We used a machine-learned model to estimate what the named method would give for every value below; these are not calculations or measurements. Some random noise has been added.

For the binding energy (positive if they attract) (between neutral defects) for W on In's site next to interstitial Ta in CuAu-I ordered InGaAs2 (P-4m2, an ordered alloy), the ML-estimated hybrid DFT (HSE06) value is 1.10 eV.
Based on ML-estimated DFT (r2SCAN), the segregation energy (negative when the best interface site is more stable than a site inside the semiconductor) for Si at a site normally held by Ge placed at the Mo₃Si-on-Ge (110) interface (remark: an idealized interface) is estimated at -0.29 eV.
The predicted Eb for neutral pair from neutral constituents (energy cost of separating the pair) for a Ta-for-B substitution complexed with a Cu-for-B substitution in h-boron nitride, using ML-estimated hybrid DFT (HSE06), is 5.0 eV.
As for Pt (111) deposited over 11.2 H atoms per square nanometre on CaF₂ (111) (fluorite structure) (remark: this method failed a lab check: a work of adhesion's change between two substrates), the relaxed work of separation with ML-estimated r2SCAN+rVV10 comes out at 0.4 J/m2.
With exchange and correlation described by ML-estimated hybrid DFT (HSE06), the pairwise binding energy for C at a site normally held by W in the first coordination shell of one O atom adsorbed on the sheet in 1L-WSe₂ (remark: all defects neutral) is 1.04 eV.
Going by ML-estimated hybrid DFT (HSE06), the pairing energy (energy cost of separating the pair) for neutral pair from neutral constituents for interstitial B next to interstitial W in cubic Sc2O3 (Ia-3) should be 1.1 eV.
In the ML-estimated DFT (r2SCAN) description of an interface between AuGa and Ge (110) containing a single Ru interstitial (remark: an idealized interface), the energy of segregation (dopant at the optimal interface site minus dopant in the semiconductor) is -1.84 eV.
If ML-estimated DFT (r2SCAN) is used for the Cr interstitial at the plane of contact between TaGe₂ and Si (110) (remark: an idealized interface), the resulting interface segregation energy is -1.1 eV.
The ML-estimated hybrid DFT (HSE06) value of the association energy (energy released on pairing, with all species neutral) for the Li adatom and one Be atom in place of a host W atom in adjacent positions in the 1L-WSe₂ lattice is 1.84 eV.
